At the ML-r²SCAN with HSE06 band edges level, Li_Sr in Sr2Sn3O8 [P-1, No. 2] (in the growth that favours it most) (remark: further charges may be stable) shows a formation energy with Fermi level in mid gap of 1.5 eV. At the ML-r²SCAN with HSE06 band edges level, V_N in ScSi3N5 [P212121, No. 19] (in the growth that favours it most) (remark: further charges may be stable) shows a formation energy with Fermi level in mid gap of 1.6 eV. At the ML-r²SCAN with HSE06 band edges level, interstitial H in LiIn2PTe2 [I-4m2] (in the growth that favours it most) (remark: further charges may be stable) shows a formation energy with Fermi level in mid gap of 1.4 eV. According to an ML model of the study of a defect (r²SCAN, against HSE06's band edges), N_O in strontium hafnium oxide (SrHfO3) [Pnma, No. 62] (remark: further charges may be stable) has a defect's formation energy in mid-gap, under the growth that favours it of 1.2 eV. According to ML-r²SCAN with HSE06 band edges, interstitial Ca in Ca6PbO8 [Fm-3m] (in the growth that favours it most) (remark: further charges may be stable) has a formation energy with Fermi level in mid gap of -0.1 eV. At the ML model of the study of a defect (r²SCAN+rVV10, against HSE06's band edges, with one trapped carrier's self-interaction removed) level, La_Cd in HgCd2S3 [Cc, No. 9] (remark: further charges may be stable) shows a defect's formation energy in mid-gap, under the growth that favours it of 0.8 eV. According to ML-r²SCAN+rVV10 with HSE06 band edges, Ag_Lu in Lu2SiAg2GeTe8 [P-1, No. 2] (in the growth that favours it most) (remark: further charges may be stable) has a formation energy with Fermi level in mid gap of 0.7 eV. According to ML-r²SCAN with HSE06 band edges, Se_i in BiAsSe3 [P21/c, No. 14] (in the growth that favours it most) (remark: further charges may be stable) has a formation energy with Fermi level in mid gap of 1.0 eV. At the ML model of the study of a defect (r²SCAN+rVV10, against HSE06's band edges) level, Bi on Se's site in WSe2 [P63/mmc] (remark: further charges may be stable) shows a defect's formation energy in mid-gap, under the growth that favours it of 1.0 eV. According to ML-r²SCAN with HSE06 band edges, V_Ag in Mg9Ag6Sb8 [F-43m, No. 216] (in the growth that favours it most) (remark: further charges may be stable) has a formation energy with Fermi level in mid gap of -0.2 eV. According to ML-r²SCAN+rVV10 with HSE06 band edges, a vanadium dopant on a Sn site in MgBeSn2As4 [I-4, No. 82] (in the growth that favours it most) (remark: further charges may be stable) has a formation energy with Fermi level in mid gap of 1.5 eV. According to ML-r²SCAN with HSE06 band edges, Li_Sr in Sr6TiO8 [Fm-3m, No. 225] (in the growth that favours it most) (remark: further charges may be stable) has a formation energy with Fermi level in mid gap of 0.0 eV. According to an ML model of the study of a defect (r²SCAN+rVV10, against HSE06's band edges), interstitial K in K2ZrGa2As2Se5 [P-1] (remark: further charges may be stable) has a defect's formation energy in mid-gap, under the growth that favours it of 1.7 eV. According to ML-r²SCAN with HSE06 band edges, Al on Pb's site in Pb4Zr3TiO12 [P1] (in the growth that favours it most) (remark: further charges may be stable) has a formation energy with Fermi level in mid gap of 1.2 eV. At the ML-r²SCAN with HSE06 band edges level, Fe_i in rubidium hexafluorogermanate (Rb2GeF6) [P4/mmm, No. 123] (in the growth that favours it most) (remark: further charges may be stable) shows a formation energy with Fermi level in mid gap of 1.7 eV. According to an ML model of the study of a defect (r²SCAN, against HSE06's band edges), H_i in Sr9Sn3O2 [P-3m1, No. 164] (remark: further charges may be stable) has a defect's formation energy in mid-gap, under the growth that favours it of 0.2 eV.